Mg2OsGe3 [R-3m], (10-14) surface; ML-r²SCAN; work function 4.12 eV